Formula & Symmetry & Case & Theory & E_f [eV] \\
\hline
orthorhombic Y6Pt2Zn & Immm, orthorhombic & point defect Vac_Zn^{0}, Zn-rich & ML-r²SCAN & 1.44 \\
YRuGa3 & Pm-3m & neutral Ru vacancy, Ru-rich & ML-r²SCAN & 1.96 \\